# Surrogate-model predictions (not first-principles results)

Ba3Ca6P3Br3N2 (Pmm2) by ML-r²SCAN+rVV10 → formation enthalpy -1.6 eV atom⁻¹
amorphous Si58Sr24Al16B2 oxide by ML-r²SCAN with HSE06's shift (remark: a learned potential made the glass; this method failed a lab check) → predicted Tauc gap 6.4 eV
Ir2NAl (Fm-3m) by ML-r2SCAN → predicted band-gap energy 0.0 eV
Sr2BBrN2 (R-3m) by ML-r2SCAN → average lattice thermal conductivity κL at 300 K without isotope scattering (Boltzmann transport equation, r2SCAN) 5 W m⁻¹ K⁻¹